Within ML-r²SCAN, BeSc2Se4 (space group I-42d) is found to have an electron effective mass of 1.01 m₀.

NaLi₃BaB₆O₁₂ (space group R-3, no. 148) was studied in ML-r²SCAN, where its electron effective mass equals 0.63 m₀.

Rb4TlI7 (space group P-1) was studied in ML-r²SCAN+U, where its electron effective mass equals 1.12 m₀.

Within ML-r²SCAN+rVV10, the tin gold bromide SnAu₂Br₈ (space group I422, no. 97) is found to have an electron effective mass of 0.88 m₀.

Within ML-r²SCAN+U, Ni₂FeTi₃(AsO₄)₆ (space group R3, no. 146) is found to have an electron effective mass of 18.7 m₀.

Within ML-r²SCAN+rVV10, In₂GeO₂N₂ (space group Imma, no. 74) is found to have an electron effective mass of 0.158 m₀.

the lithium barium titanium selenide Li₂BaTiSe₄ (space group I-42m, no. 121) was studied in ML-r²SCAN+rVV10, where its electron effective mass equals 1.46 m₀.

the cesium potassium silver chloride CsKAg₂Cl₄ (space group I222, no. 23) was studied in ML-r²SCAN+rVV10, where its electron effective mass equals 0.50 m₀.

Y₄O₄Se₃ (space group Amm2, no. 38) was studied in ML-HSE06 with spin-orbit coupling where it matters, over all directions, where its electron effective mass equals 0.234 m₀.

C₁₅H₁₆O₂S₂ (space group P-1, no. 2) was studied in ML-r²SCAN+rVV10, where its electron effective mass equals 5.6 m₀.

Within ML-r²SCAN+rVV10, Nb₃As₂PO₁₅ (space group P2₁2₁2₁, no. 19) is found to have an electron effective mass of 3.1 m₀.

Within ML-r²SCAN, CsLi₃Y₄Se₈O₃₂ (space group P3₁21, no. 152) is found to have an electron effective mass of 0.74 m₀.